These calculated values have been blurred a little, so none is exact

polar orthorhombic HfO2, Mg_Hf-Mg_Hf pair | approximate HSE06 (remark: Mg_Hf–Mg_Hf(-4) may not be converged) | binding energy associated with Mg_Hf(-2) + Mg_Hf(-2) → Mg_Hf–Mg_Hf(-4): -0.79 eV